ML estimates (not first-principles results)

[ML-r2SCAN] (0001)-oriented InTa₄Zr₂N₄Sb surface (P3m1, trigonal): surface energy = 0.24 J/m2
[ML-r²SCAN+rVV10] (100)-oriented GaAsIr₃Ru₃ surface (I4/mmm, tetragonal): surface energy = 2.22 J/m2
[ML-r²SCAN+rVV10] a-Si₀.₆₃Zr₀.₂B₀.₁₇O₁.₉₁₅ (remark: a learned potential made the glass): density = 2.73 g/cm³
[ML-HSE06] a-Si₀.₀₇Sb₀.₁₁Te₀.₈₂ (remark: a learned potential made the glass): predicted gap without tail states = 1.20 eV
[ML-r²SCAN+rVV10 with HSE06 band edges] Zr(0001) on AlF3(11−20) (rhombohedral trifluoride structure): electron barrier = 2.95 eV
[ML-HSE06] SiSe₂ (Ibam, orthorhombic), B incorporated on the Si sublattice (remark: further charges may be stable): transition level above valence band (0/-1) = 0.72 eV
[ML-r2SCAN] FeIr5Al6 (Cmmm): plasma frequency = 4.10 eV
[ML-HSE06] Cs2Se2O7 (P1): energy of formation = -1.09 eV/atom
[ML-r2SCAN] BiBS3O9 (P21/c): mean electron mass = 2.30 m_e
[ML-r2SCAN] MgBeGe₂As₄ (I4̄, tetragonal), T = 300 K: isotopically pure lattice thermal conductivity = 23.9 W/(m K)
[ML-r²SCAN+U] Mn₂BiLaO₆ (Pmc2₁, orthorhombic) (remark: without LO-TO splitting): top optical phonon = 585 cm-1
[ML-r2SCAN] AlInTlF₆ (P312, trigonal): static permittivity = 13.9
[ML-r²SCAN+rVV10] La10Sc5Si6P4 (Amm2): energy of formation = -1.01 eV/atom
[ML-r2SCAN] a-Al₀.₃₁Y₀.₃₁Ta₀.₂₂Ti₀.₁₆O₁.₈ (remark: a learned potential made the glass): formation energy = -3.26 eV/atom
[ML-r2SCAN] amorphous Si63B27Y10 (remark: a learned potential made the glass; the modulus is about 15% above a fully relaxed glass's): Young's modulus = 104 GPa
[ML-r²SCAN+rVV10] IrBa₂Li (R3m, rhombohedral): energy of formation = -0.13 eV/atom
[ML-r2SCAN] a-SiTaAlOxNy (Si:Ta:Al = 69:22:9, O:N = 80:20) (remark: a learned potential made the glass): predicted gap with tail states = 2.70 eV
[ML-r2SCAN] Ca4Sc6CoSe5 (P-62m): phonon-limited resistivity at 300 K = 110 μΩ cm
[ML-r²SCAN with HSE06's shift] a-Zr₀.₄₂Hf₀.₄₂Al₀.₁₆O₁.₉₂ (remark: a learned potential made the glass; this method failed a lab check): predicted Tauc gap = 5.28 eV
[ML-r2SCAN] (110)-oriented AgTe₅AsPd₃O₂ surface (P4/mmm, tetragonal): surface energy = 0.26 J/m2
[ML-r²SCAN and r²SCAN+rVV10] C4H16B5NO11 (P1): static permittivity = 4.40
[an ML model of a dielectric-dependent hybrid+SOC] junction between NaSbO₃ and CaHfO₃ on a (001) SrTiO₃ substrate (remark: this method failed a lab check): hole barrier from the first layer into the second = -0.59 eV
[ML-HSE06] MnTePdSeS2 (C2), N on S's site (remark: further charges may be stable): transition level above valence band (0/-1) = 0.14 eV
[ML-r²SCAN with hybrid band edges] amorphous Y0.9Ti0.1O1.55 on monolayer MoS2 (remark: a learned potential made the glass; this method failed a lab check): electron barrier = 3.38 eV
[ML-HSE06] Sb2CNbH3F14 (P21/m): predicted band gap = 5.34 eV
[ML-r2SCAN] Lu6Ti2Si4O21 (P21): static permittivity = 12.7
[ML-r2SCAN] SnDy₁₄CaS₂₄ (R3, rhombohedral): mean lattice thermal conductivity with one isotope of each element at 300 K by the Boltzmann equation in r2SCAN = 1.80 W/(m K)
[ML-HSE06] AsSe₃ (P1̄, triclinic): predicted band gap = 1.86 eV
[ML-r²SCAN+rVV10] (213̄4)-oriented BiYBa₂O₆ surface (R3̄, rhombohedral): ionization energy = 4.44 eV
[ML-r2SCAN] (La,Rb)Ox-inserted amorphous SiO₂/HfO₂ (inserted cations: 50% La, 50% Rb) (remark: a learned potential made the glass; this method failed a lab check; the HfO2 is largely crystalline): threshold shift = -1.364 V
[ML-r²SCAN+rVV10] In(101)/1L-MoSe₂: unrelaxed work of separation = 0.44 J/m²
[ML-r2SCAN] Al₂O₃ with a PtSr metal gate, with 7 O/nm² at the interface (remark: a learned potential made the glass): unrelaxed work of separation = 2.35 J/m²